# Predictions of a model fitted to DFT for materials that may not exist

| Crystal | Functional | Remark | Hole barrier from the first layer into the second [eV] |
|---|---|---|---|
| interface of GaSb0.9375As0.0625 with In0.1875Al0.8125As0.875Sb0.125 (substrate: In0.48Ga0.52As(001)) | ML-HSE06 + spin-orbit coupling | this method failed a lab check | 1.10 |